# Approximate values from a learned model (not calculations)

LiCu2Zn3 (P4332) / ML-r2SCAN meta-GGA / abs(P(EF)) 5.6 %